Estimates, from a fitted model

compound | ML-estimated lattice parameter a [Angstrom]
I4/mmm ErCu1.78Si10.22 7.32
Fm-3m Rb2TeBr2.97Cl3.03 10.14
P4/nmm ZnSi2Y2 6.096
P4/mbm B2Rh2Y 4.353
F-43m AlBPd 5.982
Fm-3m GaFePt2 5.466
P63cm Lu0.31Sc0.69FeO3 6.43
R3m GaAuS2 4.023
I-42d Ca4NaAs3O12 9.35
Fm-3m Pb0.552Cd0.273Sr0.175Cl0.1F1.9 6.89
Fd-3m Ta2Cu2O7 8.74
P-43m GeCoSi4N4 5.488
P-62m CaZnGe 4.996
Pm-3m Sb3Y 4.550
R-3m Tb2Al6Ge4Pt 4.141
I4/mcm Nd5Si2Sn 8.99
P4/mbm ErB2O2 5.980
P4/nmm Fe0.99Te0.7S0.3 3.926
Fm-3m Ge0.131Sn0.797Sr0.0662Ba0.0058Te 7.75
P-62m AsOsSe 5.978
P-6m2 Rh6CaSb4 7.41
P-62c Tl2Si3Ru 7.84
I-42m Ba2SrSiS4 8.27
P-43m Li3NbS4 6.52